Neural-network predictions for materials that may not exist (not calculations):

* W14VTa in Cmmm, No. 65: ML-DFT (r2SCAN) ε′(633 nm) -0.5
* Hg3Ag6CrNbSr2S12 in C2/m, No. 12: ML-r²SCAN shifted to the HSE06 gap long-wavelength refractive-index anisotropy 0.199